| compound | symmetry | method | result |
|---|---|---|---|
| SbSc(PO4)2 | P-3m1 | ML-r2SCAN meta-GGA | predicted direct gap Eg^dir 3.81 eV |
| Al2Pt3Ge3 | Pmmm | ML-r2SCAN meta-GGA | ε″ (interband, 0.5 eV) 62 |